Machine-learning estimates, not calculations

Formula; Space group; Case; Method; Binding energy (positive if they attract) (Ag_Hf(+1) + Sn_Hf(0) → Ag_Hf–Sn_Hf(+1)) [eV]
monoclinic hafnium(IV) oxide; No. 14; substitutional Sn impurity at the Hf site neighboring a substitutional Ag impurity at the Hf site (Sn_Hf–Ag_Hf); ML-predicted DFT-HSE06; 0.15